Estimates for ideal, clean interfaces

When B₆O(0001) on RuAl₂(001) is calculated with estimated r2SCAN+rVV10, the interfacial work of separation is 3.48 J/m^2.
We ran estimated r2SCAN+rVV10 on R-3 ZnSnF6(11-20) on C2/m ZnV2O6(10-1) and found that its interfacial work of separation is 0.63 J/m^2.
When YAg(110) on HoMg(100) is calculated with estimated r2SCAN+rVV10, the interfacial work of separation is 1.99 J/m^2.
When GaAsO₄(01-12) on CsCl(110) is calculated with estimated r2SCAN+rVV10, the interfacial work of separation is 0.33 J/m^2.
We ran estimated r2SCAN+rVV10 on Ni₃Si(110) on Nb₃Al₂C(100) and found that its interfacial work of separation is 4.77 J/m^2.
We ran estimated r2SCAN+rVV10 on MoB₂(10-14) on RbF(100) (remark: this method failed a lab check: work of separation) and found that its interfacial work of separation is 0.61 J/m^2.
When Ca₂Sn(001) on tetragonal PbTiO₃(100) is calculated with estimated r2SCAN+rVV10, the interfacial work of separation is 1.93 J/m^2.
We ran estimated r2SCAN+rVV10 on Co₂AlSi₂(11-20) on LaH₂(110) and found that its interfacial work of separation is 1.6 J/m^2.
We ran estimated r2SCAN+rVV10 on SrGa₄(112) on TiO(20-1) and found that its interfacial work of separation is 1.53 J/m^2.
When Cu₂GeTe₃(010) on Ta₂N(11-2-1) is calculated with estimated r2SCAN+rVV10, the interfacial work of separation is 1.98 J/m^2.
When Ta₆S(001) on Nb₃Au(110) is calculated with estimated r2SCAN+rVV10, the interfacial work of separation is 5.68 J/m^2.
We ran estimated r2SCAN+rVV10 on WS₂(0001) on SiC₂N₄(111) and found that its interfacial work of separation is 0.28 J/m^2.
When perovskite CaSnO₃(001) on SrSnO₃(001) is calculated with estimated r2SCAN+rVV10, the interfacial work of separation is 3.25 J/m^2.
We ran estimated r2SCAN+rVV10 on Pt₂Si₃(0001) on ZrGe(001) and found that its interfacial work of separation is 2.51 J/m^2.
When BaCeO₃(001) on tetragonal HfO₂(100) is calculated with estimated r2SCAN+rVV10, the interfacial work of separation is 2.36 J/m^2.
When Zn(0001) on Al(110) is calculated with estimated r2SCAN+rVV10, the interfacial work of separation is 1.34 J/m^2.
We ran estimated r2SCAN+rVV10 on TaN(10-10) (P-62m) on Mo₂C(010) and found that its interfacial work of separation is 5.19 J/m^2.
When the Pb(001)–W₅Si₃(101) interface is calculated with estimated r2SCAN+rVV10 (remark: this method has passed no lab check, and failed one on pairs that react), the interfacial work of separation is 1.9 J/m^2.
When Pa-3 CuS2(110) on P-3m1 Sc2C(0001) is calculated with estimated r2SCAN+rVV10, the interfacial work of separation is 4.63 J/m^2.
We ran estimated r2SCAN+rVV10 on Pm-3m NdZn(100) on P6/mmm YCu5(0001) and found that its interfacial work of separation is 2.69 J/m^2.
We ran estimated r2SCAN+rVV10 on ZrTe(11-20) on CaSb₂O₆(10-11) (remark: this method failed a lab check: work of separation) and found that its interfacial work of separation is 2.47 J/m^2.
We ran estimated r2SCAN+rVV10 on bcc W(100) on Mo(110) and found that its interfacial work of separation is 5.99 J/m^2.
We ran estimated r2SCAN+rVV10 on I4/mcm CuAl2(211) on Pm-3m YMg(100) and found that its interfacial work of separation is 2.72 J/m^2.
We ran estimated r2SCAN+rVV10 on TiC(100) on HfN(100) and found that its interfacial work of separation is 4.8 J/m^2.
When Ge₂Sb₂Te₅(0001) on cubic ZnS(111)B is calculated with estimated r2SCAN+rVV10, the interfacial work of separation is 0.38 J/m^2.
We ran estimated r2SCAN+rVV10 on CuS(0001) on Co₂AlSi₂(11-20) and found that its interfacial work of separation is 1.65 J/m^2.
When the Na(110)–HfN(110) interface is calculated with estimated r2SCAN+rVV10 (remark: this method has passed no lab check, and failed one on pairs that react), the interfacial work of separation is 1.46 J/m^2.
We ran estimated r2SCAN+rVV10 on SrHg(100) on HfB₂(0001) and found that its interfacial work of separation is 2.9 J/m^2.
We ran estimated r2SCAN+rVV10 on Cr₅B₃(112) on Ag₃PS₄(010) (remark: this method failed a lab check: work of separation) and found that its interfacial work of separation is 3.03 J/m^2.
When Bi(0001) on Tl(0001) is calculated with estimated r2SCAN+rVV10, the interfacial work of separation is 0.59 J/m^2.
When Tc(10-11) on SnNb₂O₆(100) is calculated with estimated r2SCAN+rVV10 (remark: this method failed a lab check: work of separation), the interfacial work of separation is 1.7 J/m^2.
We ran estimated r2SCAN+rVV10 on Im-3m Nb(110) on I4/mcm TiSb2(101) and found that its interfacial work of separation is 3.3 J/m^2.